Estimated by a model fitted to DFT

* Fm-3m HfB12(110) on Fm-3m Au(111): estimated r²SCAN+rVV10 work of separation 2.73 J/m²
* Mo<sub>5</sub>Si<sub>3</sub>(110) [I4/mcm]/V(110) [Im-3m]: estimated r²SCAN+rVV10 work of separation 5.02 J/m²
* LaTe(100) [Fm-3m]/KH(100) [Fm-3m]: estimated r²SCAN+rVV10 (remark: this method failed a lab check: work of separation) work of separation 0.45 J/m²
* V<sub>3</sub>B<sub>2</sub>(201) [P4/mbm]/InGaP<sub>2</sub>(112) [P-4m2] [zincblende (110)]: estimated r²SCAN+rVV10 (remark: this method failed a lab check: work of separation) work of separation 2.61 J/m²
* PrHg(110) [Pm-3m]/CaMg<sub>2</sub>Bi<sub>2</sub>(10-11) [P-3m1]: estimated r²SCAN+rVV10 (remark: this method failed a lab check: work of separation) work of separation 1.06 J/m²
* NiSi<sub>2</sub>(110) [Fm-3m]/NaF(100) [Fm-3m]: estimated r²SCAN+rVV10 (remark: this method failed a lab check: work of separation) work of separation 0.32 J/m²
* I4/mmm NbPd3(112) on Fddd TiSi2(010): estimated r²SCAN+rVV10 work of separation 3.63 J/m²
* P63/mmc Ru(0001) on I-42d CuBSe2(103): estimated r²SCAN+rVV10 (remark: this method failed a lab check: work of separation) work of separation 1.74 J/m²
* R-3c Zr3O(10-11) on Pnma NiGe(011): estimated r²SCAN+rVV10 work of separation 3.38 J/m²
* Pm-3m HfIr3(111) on R-3m SrSn2As2(0001): estimated r²SCAN+rVV10 work of separation 2.07 J/m²
* NbAu<sub>2</sub>(11-20) [P6/mmm]/Ni(111) [Fm-3m]: estimated r²SCAN+rVV10 work of separation 4.11 J/m²
* Ni(110) [Fm-3m]/Nb<sub>5</sub>Se<sub>4</sub>(100) [I4/m]: estimated r²SCAN+rVV10 work of separation 1.78 J/m²
* P63/mmc Cd(10-10) on Cmmm Ta5B6(111): estimated r²SCAN+rVV10 work of separation 2.54 J/m²
* Fm-3m HoS(100) on P63/mmc Re(10-10): estimated r²SCAN+rVV10 work of separation 2.36 J/m²
* Pm-3m NiAl(110) on P63/mmc Ti2GaN(10-11): estimated r²SCAN+rVV10 work of separation 2.52 J/m²
* VRh<sub>3</sub>(100) [Pm-3m]/ScRh<sub>3</sub>(100) [Pm-3m]: estimated r²SCAN+rVV10 work of separation 6.56 J/m²
* Pm-3m ZrRh3(111) on P-3m1 Ba5Nb4O15(0001): estimated r²SCAN+rVV10 (remark: this method failed a lab check: work of separation) work of separation 1.52 J/m²
* Pm-3m MgAu(100) on P63/mmc TaS2(0001): estimated r²SCAN+rVV10 work of separation 2.18 J/m²
* Co<sub>2</sub>Si(001) [Pnma]/BaGeO<sub>3</sub>(001) [P2<sub>1</sub>2<sub>1</sub>2<sub>1</sub>]: estimated r²SCAN+rVV10 (remark: this method failed a lab check: work of separation) work of separation 1.06 J/m²
* KNO<sub>3</sub>(11-20) [R3m]/BaCu<sub>2</sub>S<sub>2</sub>(001) [Pnma]: estimated r²SCAN+rVV10 work of separation 0.6 J/m²
* Fddd TiGe2(001) on R-3m Sb2Te3(0001): estimated r²SCAN+rVV10 (remark: this method failed a lab check: work of separation) work of separation 0.72 J/m²
* Ti(10-10) [P6<sub>3</sub>/mmc]/ScB<sub>2</sub>(10-11) [P6/mmm]: estimated r²SCAN+rVV10 work of separation 3.87 J/m²
* ScPt<sub>3</sub>(100) [Pm-3m]/Cu<sub>2</sub>ZnSnS<sub>4</sub>(001) [I-4]: estimated r²SCAN+rVV10 (remark: this method failed a lab check: work of separation) work of separation 2.23 J/m²
* La<sub>2</sub>O<sub>3</sub>(0001)–NiAl(110) interface: estimated r²SCAN+rVV10 (remark: this method failed a lab check: a work of adhesion's change between two substrates) work of separation 1.07 J/m²